Learned estimates of DFT results (not calculations):

We ran ML-HSE06 on Sn incorporated on the Bi sublattice in Sr₂BiV₃O₁₁ (P1̄) (remark: further charges may be stable) and found that its transition level above valence band (+1/0) is 2.6 eV.

We ran ML-r2SCAN on the amorphous ZrO₂–crystalline VWN₂ interface (remark: a learned potential made the glass) and found that its unrelaxed work of separation is 2.4 J/m².

When monolayer InSe on Ag(111) is calculated with ML-r2SCAN+rVV10, the unrelaxed work of separation is 0.6 J/m².

When the (101̄) face of Bi₂CdO₄ (C2/m) is calculated with ML-r2SCAN, the ionization energy is 5.1 eV.